According to ML-r2SCAN, La2Mg6Nb42Mo3Rh3 (Cmmm) has a 633 nm reflectance of 63.9 %.